{"formula": "a-Mg₂₃.₃La₁₄Ba₉.₃O₅₃.₅", "xc": "ML-r2SCAN with HSE06's shift", "remark": "a learned potential made the glass; this method failed a lab check", "estimated Tauc gap [eV]": 4.63}
{"formula": "RbTl₃Zn₂B₄O₁₀", "sg": "P1̄", "xc": "ML-DFT (r2SCAN)", "modulus of rigidity [GPa]": 9.9}